- H9 Mg1 Mn1 (space group P6$_{3}$/mmc, no. 194): ML-r2SCAN + SOC valence-band spin splitting Δ$_{v}$ 0.00 meV
- Cl5 K4 Tl1 (space group I4/m, no. 87): ML-r2SCAN + SOC valence-band spin splitting Δ$_{v}$ 0.00 meV
- Mo1 O4 Sn1 (space group I4$_{1}$/a, no. 88): ML-r2SCAN + SOC valence-band spin splitting Δ$_{v}$ 0.00 meV
- C15H15FN4O2Se2 (space group P-1): ML-r2SCAN + SOC valence-band spin splitting Δ$_{v}$ 0.00 meV
- Hg2 In1 Li1 S4 (space group I-4, no. 82): ML-r2SCAN + SOC valence-band spin splitting Δ$_{v}$ 0.09 meV
- Br1 Ge1 H5 K2 (space group I4mm, no. 107): ML-r2SCAN + SOC valence-band spin splitting Δ$_{v}$ 0.02 meV
- As3 F1 O12 Pb5 (space group C2, no. 5): ML-r2SCAN + SOC valence-band spin splitting Δ$_{v}$ 1.18 meV
- H34 Ni30 O12 S3 Si1 (space group P-1, no. 2): ML-r2SCAN + SOC valence-band spin splitting Δ$_{v}$ 0.00 meV
- Al1 I4 La3 N6 (space group P2$_{1}$/c, no. 14): ML-r2SCAN + SOC valence-band spin splitting Δ$_{v}$ 0.00 meV
- Cd1 Ge1 K1 S3 Te1 Y1 (space group Cm, no. 8): ML-r2SCAN + SOC valence-band spin splitting Δ$_{v}$ 18.64 meV
- Cs5 H6 Na1 (space group C2/m, no. 12): ML-r2SCAN + SOC valence-band spin splitting Δ$_{v}$ 0.00 meV
- Cs2RbYbCl6 (space group Fm-3m): ML-r2SCAN + SOC valence-band spin splitting Δ$_{v}$ 0.00 meV
- Ac3 O7 V1 (space group P-1, no. 2): ML-r2SCAN + SOC valence-band spin splitting Δ$_{v}$ 0.00 meV
- Be1 Cs2 Cu1 F6 P1 Yb1 (space group Pnnm, no. 58): ML-r2SCAN + SOC valence-band spin splitting Δ$_{v}$ 0.00 meV
- FrCaBr3 (space group Pm-3m): ML-r2SCAN + SOC valence-band spin splitting Δ$_{v}$ 0.00 meV
- LiBrO2 (space group P42/ncm): ML-r2SCAN + SOC valence-band spin splitting Δ$_{v}$ 0.00 meV
- Ag1 Al1 Hg2 S4 (space group I-4, no. 82): ML-r2SCAN + SOC valence-band spin splitting Δ$_{v}$ 9.80 meV
- Hg1 Mg1 O2 (space group I-42d, no. 122): ML-r2SCAN + SOC valence-band spin splitting Δ$_{v}$ 20.22 meV
- Li3SeS3Br (space group R3m): ML-r2SCAN + SOC valence-band spin splitting Δ$_{v}$ 0.21 meV
- Be2PdO4 (space group P4122): ML-r2SCAN + SOC valence-band spin splitting Δ$_{v}$ 4.88 meV
- Al1 K1 P2 S7 (space group C2, no. 5): ML-r2SCAN + SOC valence-band spin splitting Δ$_{v}$ 0.30 meV
- Ba1 Ga1 La4 Rh3 S13 (space group Pm, no. 6): ML-r2SCAN + SOC valence-band spin splitting Δ$_{v}$ 1.10 meV
- As3 In5 Se3 (space group Pmm2, no. 25): ML-r2SCAN + SOC valence-band spin splitting Δ$_{v}$ 0.09 meV
- Cs2GeO2S (space group P-1): ML-r2SCAN + SOC valence-band spin splitting Δ$_{v}$ 0.00 meV
- Ag1 Na3 O2 (space group Ibam, no. 72): ML-r2SCAN + SOC valence-band spin splitting Δ$_{v}$ 0.00 meV
- H1 K3 Se1 (space group Pm-3m, no. 221): ML-r2SCAN + SOC valence-band spin splitting Δ$_{v}$ 0.00 meV
- Rb2AgAu3Br8 (space group C2/c): ML-r2SCAN + SOC valence-band spin splitting Δ$_{v}$ 0.00 meV
- Ag1 Cs1 I2 (space group P4/mmm, no. 123): ML-r2SCAN + SOC valence-band spin splitting Δ$_{v}$ 0.00 meV
- C$_{20}$H$_{16}$Cl$_{2}$N$_{2}$O$_{4}$Ni$_{2}$ (space group P-1, no. 2): ML-r2SCAN + SOC valence-band spin splitting Δ$_{v}$ 0.00 meV
- C$_{31}$H$_{26}$As$_{2}$O$_{4}$W$_{2}$ (space group P1, no. 1): ML-r2SCAN + SOC valence-band spin splitting Δ$_{v}$ 8.75 meV
- Br2 Mg2 Se1 (space group R-3m, no. 166): ML-r2SCAN + SOC valence-band spin splitting Δ$_{v}$ 0.00 meV
- Br12 F8 Na5 Sn5 Tl5 (space group C222$_{1}$, no. 20): ML-r2SCAN + SOC valence-band spin splitting Δ$_{v}$ 0.68 meV